Estimates from a network trained on simulations for possibly hypothetical materials (not first-principles results).

Q: What does ML-r2SCAN on a learned potential's paths give for C vacancy (V<sub>C</sub>) diffusion in AgTiHf<sub>2</sub>C (space group P4/mmm, no. 123) (path: the easiest)?
A: The migration barrier is 3.81 eV.

Task: estimate the ML-r2SCAN on a learned potential's paths result for B migration by the vacancy mechanism in AlB8 (space group R-3m) (path: the easiest).
Answer: migration barrier 1.25 eV

Q: What does ML-r2SCAN on a learned potential's paths give for O vacancy (V<sub>O</sub>) diffusion in Sn<sub>3</sub>HfO<sub>8</sub> (space group Imm2, no. 44) (path: the easiest)?
A: The migration barrier is 1.17 eV.

Task: estimate the ML-r2SCAN on a learned potential's paths result for O interstitial migration in lithium oxide (space group P-3m1, no. 164) (path: the easiest).
Answer: migration barrier 0.76 eV

Q: What does ML-r2SCAN on a learned potential's paths give for Zn vacancy (V<sub>Zn</sub>) diffusion in CoZn<sub>3</sub> (space group Pm-3m, no. 221) (path: the easiest)?
A: The migration barrier is 0.41 eV.

Q: What does ML-HSE06 on a learned potential's paths give for As vacancy (V<sub>As</sub>) diffusion in MoAsTe<sub>2</sub> (space group P-3m1, no. 164) (path: the easiest)?
A: The migration barrier is 1.48 eV.

Task: estimate the ML-HSE06 on a learned potential's paths result for Te interstitial migration in Hg<sub>7</sub>MgTe<sub>8</sub> (space group F-43m, no. 216) (path: the easiest).
Answer: migration barrier 0.20 eV

Q: What does ML-r2SCAN on a learned potential's paths give for Gd migration by the vacancy mechanism in Gd2Pd2O7 (space group Fd-3m) (charge: 3, path: the easiest)?
A: The migration barrier is 2.83 eV.

Q: What does ML-HSE06 on a learned potential's paths give for Na migration by the interstitial mechanism in Na3LiSe2 (space group P-4m2) (charge: 2, path: the easiest)?
A: The migration barrier is 0.31 eV.

Q: What does ML-HSE06 on a learned potential's paths give for Ca migration by the vacancy mechanism in CaTiO3 (space group R-3) (charge: 2, path: the easiest)?
A: The migration barrier is 0.98 eV.

Task: estimate the ML-HSE06 on a learned potential's paths result for Mg vacancy (V<sub>Mg</sub>) diffusion in PdMgN<sub>2</sub> (space group Pna2<sub>1</sub>, no. 33) (ion charge: 2, path: the easiest).
Answer: migration barrier 1.06 eV

Task: estimate the ML-r2SCAN on a learned potential's paths result for Pt interstitial migration in Pt<sub>2</sub>P (space group I4/mmm, no. 139) (path: the easiest).
Answer: migration barrier 0.78 eV

Q: What does ML-HSE06 on a learned potential's paths give for Ag migration by the interstitial mechanism in Ag3TaS4 (space group I-43m) (charge: 1, path: the easiest)?
A: The migration barrier is 0.13 eV.

Task: estimate the ML-r2SCAN on a learned potential's paths result for Si migration by the interstitial mechanism in Co6GeSi (space group Cmmm) (path: the easiest).
Answer: migration barrier 1.02 eV

Q: What does ML-HSE06 on a learned potential's paths give for Ca vacancy (V<sub>Ca</sub>) diffusion in Nb<sub>2</sub>Ca<sub>4</sub>O<sub>9</sub> (space group P6<sub>3</sub>/m, no. 176) (ion charge: 2, path: the easiest)?
A: The migration barrier is 0.88 eV.

Task: estimate the ML-r2SCAN+U on a learned potential's paths result for Al vacancy (V<sub>Al</sub>) diffusion in SnNiAl<sub>2</sub>O<sub>6</sub> (space group Fm-3m, no. 225) (ion charge: 2, path: the easiest).
Answer: migration barrier 2.09 eV

Q: What does ML-HSE06 on a learned potential's paths give for Se migration by the vacancy mechanism in AgInSeS (space group I212121) (charge: 2, path: the easiest)?
A: The migration barrier is 0.68 eV.

Task: estimate the ML-HSE06 on a learned potential's paths result for Sr vacancy (V<sub>Sr</sub>) diffusion in ZnSrSi<sub>3</sub>P<sub>6</sub> (space group P2<sub>1</sub>/c, no. 14) (ion charge: 2, path: the easiest).
Answer: migration barrier 1.54 eV

Q: What does ML-r2SCAN on a learned potential's paths give for O vacancy (V<sub>O</sub>) diffusion in lithium tungstate (space group C2/c, no. 15) (ion charge: -2, path: the easiest)?
A: The migration barrier is 0.79 eV.

Q: What does ML-r2SCAN on a learned potential's paths give for Ca interstitial migration in PdCaBN (space group P4/nmm, no. 129) (path: the easiest)?
A: The migration barrier is 0.96 eV.

Task: estimate the ML-HSE06 on a learned potential's paths result for O migration by the vacancy mechanism in HfGeO4 (space group P21) (charge: -2, path: the easiest).
Answer: migration barrier 0.84 eV

Task: estimate the ML-r2SCAN on a learned potential's paths result for O vacancy (V<sub>O</sub>) diffusion in Ta<sub>6</sub>Zr<sub>2</sub>O<sub>19</sub> (space group Cm, no. 8) (ion charge: -2, path: the easiest).
Answer: migration barrier 0.86 eV

Q: What does ML-r2SCAN+rVV10 on a learned potential's paths give for Se interstitial migration in Sn<sub>4</sub>CdZn<sub>3</sub>Se<sub>8</sub> (space group Cmcm, no. 63) (path: the easiest)?
A: The migration barrier is 0.55 eV.

Q: What does ML-r2SCAN on a learned potential's paths give for Cu vacancy (V<sub>Cu</sub>) diffusion in Cu<sub>3</sub>ZrY (space group Cmcm, no. 63) (path: the easiest)?
A: The migration barrier is 0.51 eV.